Estimates, from a fitted model

Actually the ML-estimated indentation hardness of Ni0.25Si0.75AsRh is 805 HV.

Actually the ML-estimated band gap of Ba2ZrTl2Se5 is 2.0 eV.

Actually the ML-estimated static permittivity of Eu0.95La0.05O0.96 is 17.

Actually the ML-estimated atomic volume Ω of Bi2Te1.8199S1.1192I0.0198Ta0.0002 is 30.8 Å³.